Wherever a method is named below, the value is a machine-learned estimate of what it would give, not a calculation or measurement. Some random noise has been added.

The ML-predicted r2SCAN number for the segregation energy per dopant atom of selenium on the Ge sublattice at the interface between ErSi and Ge(001) (remark: an idealized interface) is -2.7 eV.
The ML-predicted HSE06 prediction for the binding energy (positive if they attract) (between neutral defects) of a complex of Cd on the Zn site and a Zn-site vacancy in zinc-blende ZnSe is 0.49 eV.
At the ML-predicted HSE06 level, the binding energy (energy released when two neutral defects form a neutral pair) for a pair of adjacent defects in MoSe2 monolayer comprising a single vanadium adatom and an extra scandium atom on the monolayer is 0.9 eV.
The pairing energy (neutral defects, energy cost of separating the pair) obtained with ML-predicted HSE06 for a selenium vacancy defect adjacent to boron replacing zinc in ZnSe (zinc selenide) is 0.9 eV.
We consider the Zn_i defect added to a complex of one vacancy and one As on adjoining lattice sites in diamond cubic Si (Fd-3m) (remark: all defects neutral), for which the ML-predicted HSE06 stepwise interstitial binding energy is 5.37 eV.
The ML-predicted r²SCAN+rVV10 value of the impurity-modified work of separation for an interface holding 11.8 atoms of manganese per square nanometre between TiAl(101) and AlF3(01-12) (rhombohedral trifluoride structure) (remark: this method failed a lab check: a work of adhesion's change between two substrates) is 0.5 J/m^2.
